crystal & symmetry & system & method & remark & result \\
\hline
Ga7Al8BAs8P8 & P1 & (10-1) slab & ML-r2SCAN & - & VBM depth below vacuum 5.49 eV \\
crystalline Mo3WN4/ZrO2 interface, with 2 O/nm² at the interface & - & - & ML-r2SCAN & a learned potential made the glass & unrelaxed W_sep 3.37 J/m² \\
Hg3GeO4 & P1 & - & ML-r2SCAN and HSE06 & - & optical permittivity ε_opt 4.68 \\
BaSnO3/Ba0.5Pb0.5Zr0.75Ge0.25O3 interface, coherently strained to (001)-oriented YInO3 & - & - & an ML model of a dielectric-dependent hybrid + SOC & this method failed a lab check & valence band discontinuity ΔEv (positive if higher in BaSnO3) -1.21 eV \\
CdGaON & Pca2_1 & - & ML-r2SCAN & - & isotope-pure κph at T = 300 K, averaged over directions (BTE, r2SCAN) 15.5 W/(m·K) \\
film of MnB on SiGe(100) & - & - & ML-r2SCAN & - & specific interfacial energy 2.52 J/m² \\
P42/mnm TiO2(100) on P42/mnm CoF2(100) & - & - & ML-r2SCAN+rVV10 with HSE06 band edges & - & valence band discontinuity ΔEv (positive if higher in TiO2) -0.24 eV \\
BaNi5Ge3 & Cmcm & - & ML-r2SCAN & - & bulk modulus K 118 GPa \\
Y6CrSi2S14 & P1 & - & ML-HSE06 & - & optical permittivity ε_opt 6.20 \\
SnBrF & P2_12_12_1 & - & ML-r2SCAN & - & static dielectric constant 21.5 \\
RbNaMgP2O7 & Pna2_1 & sodium interstitial migration, ion charge: -1, path: the easiest & ML-HSE06 on a learned potential's paths & - & diffusion barrier 0.39 eV \\
melt-quenched amorphous Te-Ge-S (13 at.% Ge and 9 at.% S, balance Te) & - & - & an ML model of a learned potential & - & ρ 5.29 g/cm3 \\